Surrogate-model predictions

Formula & Symmetry & Case & Functional & Complex binding energy, Fe_Zr(0) + Y_Zr(-1) → Fe_Zr–Y_Zr(-1) [eV] \\
\hline
monoclinic ZrO2 & P21/c & Y-on-Zr substitution as a nearest neighbour of the Fe-on-Zr substitution & estimated HSE06 & 0.25 \\